LaTi2InO2 (R-3), neutral In vacancy, In-rich
functional: ML-r²SCAN
defect formation energy: 2.15 eV

MgZnS2 (P-4m2), (112) surface, from the bulk band edges
functional: ML-r²SCAN+rVV10
ionization potential: 6.57 eV